## C31 Sc32 (100) [Pm-3m]
ML-DFT (r2SCAN) results
E_ads(C) from r2SCAN: 0.67 eV

## Cu1 Pb1 S3 Y1 (010) [Pnma]
an ML model of the study of adsorption in HSE06 (starting from r2SCAN+rVV10's structures) results
S adsorption energy (HSE06): 0.52 eV

## Ca1 Ge2 Sn4 (110) [P42/mnm]
an ML model of the study of adsorption in HSE06+D4 (starting from r2SCAN's structures) results
Cl adsorption energy (HSE06+D4): -1.49 eV

## Ag1 Au2 Pd1 (001) [P4/mmm]
ML-DFT (r2SCAN) results
E_ads(N) from r2SCAN: 2.42 eV